Surrogate-model predictions

| Crystal | Symmetry | Theory | Remark | ω_max(Γ) [1/cm] |
|---|---|---|---|---|
| Sr3La4O9 | R3 | ML-r2SCAN | without LO-TO splitting | 565 |
| NaLi2Al3Tl6P6 | C2/c | ML-r2SCAN | without LO-TO splitting | 439 |
| K3NaCr2O8 | P-3m1 | ML-r2SCAN | without LO-TO splitting | 988 |
| PbTi2S5 | Pmmn | ML-r2SCAN | without LO-TO splitting | 430 |
| K2Si2S5 | C2/c | ML-HSE06+D3 | without LO-TO splitting | 653 |
| Cd6S5 | C2/m | ML-r2SCAN+rVV10 | without LO-TO splitting | 289 |
| ThTa2CdW3O17 | Cmcm | ML-r2SCAN | without LO-TO splitting | 1006 |
| CuAsSe2 | I-42d | ML-r2SCANh | without LO-TO splitting | 228 |
| RaZnAs2O7 | C2/c | ML-r2SCAN | without LO-TO splitting | 906 |
| Cs4HgSeS2 | C2/m | ML-r2SCAN+rVV10 | without LO-TO splitting | 297 |
| Hf6Sc26I3N33 | P-1 | ML-r2SCAN+rVV10 | without LO-TO splitting | 731 |
| calcium pyrotantalate | C2/m | ML-r2SCAN | without LO-TO splitting | 907 |
| BaPu2SiP2O13 | C2/m | ML-HSE06 | without LO-TO splitting | 1154 |
| SmGd7O12 | Pmma | ML-r2SCAN | without LO-TO splitting | 585 |
| ScRh | Pm-3m | ML-r2SCAN | without LO-TO splitting | 208 |
| ordered Al3.5In3.5Te0.5S11.5 | R3 | ML-r2SCAN+rVV10 | without LO-TO splitting | 446 |